Machine-learning estimates, not calculations

surrogate r²SCAN+rVV10 predicts that hexagonal Ti3AlC2(0001) on top of cubic BN(110) (remark: this method failed a lab check: work of separation) has a work of separation of 3.8 J/m². surrogate r²SCAN+rVV10 gives Tl(0001) on Al-ended Ti2AlC(0001) (211 MAX structure) (remark: this method has passed no lab check, and failed one on pairs that react) a work of separation of 1.1 J/m². surrogate r²SCAN+rVV10 predicts that hexagonal YGa2(11-20) on top of orthorhombic Cu2SnTe3(101) has a work of separation of 1.5 J/m². surrogate r²SCAN+rVV10 gives Be(0001) on MoO3(100) (molybdite structure) (remark: this method failed a lab check: a work of adhesion's change between two substrates) a work of separation of 2.6 J/m². surrogate r²SCAN+rVV10 gives hexagonal LaCu2(0001) on top of tetragonal AgAlTe2(110) (remark: this method failed a lab check: work of separation) a work of separation of 1.5 J/m². surrogate r²SCAN+rVV10 predicts that hexagonal BaAg5(10-10) on top of TiO2(100) [P4_2/mnm] (remark: this method failed a lab check: work of separation) has a work of separation of 1.3 J/m². surrogate r²SCAN+rVV10 gives F-43m GaP(110) on F-43m Li2AgSb(110) a work of separation of 0.8 J/m². surrogate r²SCAN+rVV10 gives CuZn(110) on Y2SiO5(001) (X2 oxyorthosilicate structure) (remark: this method failed a lab check: a work of adhesion's change between two substrates) a work of separation of 0.9 J/m².